Properties of Cl5ErRb2
ML-estimated Poisson's ratio: 0.28